Calculated results with some random noise added

With approximate HSE06, we obtain for Ga on Si's site next to interstitial Na in α-quartz SiO2 (P3221) a complex binding energy (positive if bound) for (Ga_Si-Na_i)⁰ from Ga_Si⁻¹ + Na_i⁺¹ of 1.02 eV.
Calculations on the Mg_Ga–C_N pair in wurtzite GaN (P63mc) with approximate HSE06 yield a complex binding energy (positive if bound) for (C_N-Mg_Ga)⁻¹ from C_N⁰ + Mg_Ga⁻¹ of 0.18 eV.
Calculations on C on O's site next to Sr on Hf's site in HfO2 (Pca21) with approximate HSE06 (remark: C_O–Sr_Hf(+5) has rearranged away from the named sites; C_O–Sr_Hf(+5) may not be converged; the host may rearrange around C_O(+6); C_O(+6) may not be converged) yield a complex binding energy (positive if bound) for (C_O-Sr_Hf)⁺⁵ from C_O⁺⁶ + Sr_Hf⁻¹ of 1.8 eV.
Calculations on the Hf_Al–F_O pair in theta-Al2O3 (C2/m) with approximate HSE06 yield a complex binding energy (positive if bound) for neutral defects of 1.51 eV.
Calculations on the v_Si–v_Si pair in zincblende SiC with approximate HSE06 (remark: v_Si–v_Si(-2) can rearrange into a lower defect; v_Si can rearrange into a lower defect) yield a complex binding energy (positive if bound) for E_F at the CBM of -1.17 eV.
With approximate HSE06, we obtain for the H_i–Be_Ga pair in monoclinic Ga2O3 a complex binding energy (positive if bound) for (Be_Ga-H_i)⁰ from Be_Ga⁻¹ + H_i⁺¹ of 1.1 eV.